ML estimates for materials that may not exist (not calculations):

| Formula | Functional | Remark | Schottky barrier height for electrons [eV] |
|---|---|---|---|
| AlGaN₂(0001) contacted by TaMoN | ML-r2SCAN with HSE06 band edges | this method failed a lab check | 1.39 |
| GaN(101̄0) contacted by Ni₂Si | ML-r2SCAN with HSE06 band edges | this method failed a lab check | 0.95 |
| α-Ga₂O₃(0001) contacted by Lu₃Si₅ | ML-r2SCAN with HSE06 band edges | this method failed a lab check | -0.05 |
| RuGa on Si(001) | ML-r2SCAN with HSE06 band edges | this method failed a lab check | 0.63 |
| ZnO(0001̄) contacted by NiSi₂ | ML-r2SCAN with HSE06 band edges | this method failed a lab check | -0.07 |
| N-terminated diamond(111) contacted by TiC | ML-r2SCAN with HSE06 band edges | this method failed a lab check | 2.08 |
| ZnO(0001̄) contacted by Pt₂Ga₃ | ML-r2SCAN with HSE06 band edges | this method failed a lab check | 0.11 |
| La3Te4 on SiGe(110) | ML-r2SCAN with HSE06 band edges | this method failed a lab check | 0.58 |
| Ge(110) contacted by W₅Si₃ | ML-r2SCAN with HSE06 band edges | this method failed a lab check | 0.58 |
| 6H-SiC(0001̄) contacted by NbN | ML-r2SCAN with HSE06 band edges | this method failed a lab check | 1.09 |
| Ti3Ga on SiGe(110) | ML-r2SCAN with HSE06 band edges | this method failed a lab check | 0.52 |
| Si(111) contacted by TaB | ML-r2SCAN with HSE06 band edges | this method failed a lab check | 0.55 |